Surrogate-model predictions

copper gallium diselenide (110) [I-42d] on top of calcium fluoride (110) [Fm-3m] by ML-predicted r²SCAN+rVV10 => work of separation W_sep 0.66 J/m2
ZrIr₃(100) [Pm-3m] on top of germanium(100) [Fd-3m] by ML-predicted r²SCAN+rVV10 (remark: this method failed a lab check: work of separation) => work of separation W_sep 4.64 J/m2
PtCoO₂(01-12) [R-3m] on top of BaPd(111) [Cmcm] by ML-predicted r²SCAN+rVV10 => work of separation W_sep 1.95 J/m2
titanium carbide (100) [Fm-3m] on top of ruthenium aluminide (100) [Pm-3m] by ML-predicted r²SCAN+rVV10 => work of separation W_sep 5.54 J/m2
pentavanadium trisilicide (110) [I4/mcm] on top of Zr₂Ni(110) [I4/mcm] by ML-predicted r²SCAN+rVV10 => work of separation W_sep 4.06 J/m2
P-6m2 MoP(10-11) on Pnma Cr3C2(001) by ML-predicted r²SCAN+rVV10 => work of separation W_sep 4.32 J/m2
NbIr₃(110) [Pm-3m] on top of tantalum nitride (10-11) [P-62m] by ML-predicted r²SCAN+rVV10 => work of separation W_sep 4.19 J/m2
Pnma Ir2Si(010) on Fm-3m HfB12(110) by ML-predicted r²SCAN+rVV10 => work of separation W_sep 4.84 J/m2
rubidium selenide (110) [Fm-3m] on top of HgCdTe₂(100) [P-4m2] [zincblende (110)] by ML-predicted r²SCAN+rVV10 => work of separation W_sep 0.5 J/m2
TiGa₃(001) [I4/mmm] on top of Ru₂Si(010) [Pnma] by ML-predicted r²SCAN+rVV10 => work of separation W_sep 4.18 J/m2
ruthenium aluminide (110) [Pm-3m] on top of copper diselenide (101) [Pnnm] by ML-predicted r²SCAN+rVV10 => work of separation W_sep 2.48 J/m2
Mg₄Ta₂O₉(0001) [P-3c1] on top of gallium oxide (0001) [R-3c] by ML-predicted r²SCAN+rVV10 => work of separation W_sep 2.56 J/m2